Surrogate-model predictions (not calculations):

With ML-r²SCAN, we obtain for YMgAl3 (space group I4mm) a Debye sound velocity vD of 3.8 km/s.